Output of a DFT surrogate for real and hypothetical materials

Compound	Space group	Functional	Remark	Result
CdZrNb2O8	C2/c	ML-HSE06	without LO-TO splitting	ω_max(Γ) 854 1/cm
a-Si0.6Ca0.4O0.718N0.588	-	ML-r2SCAN with HSE06's shift	a learned potential made the glass; this method failed a lab check	estimated E_Tauc 5.0 eV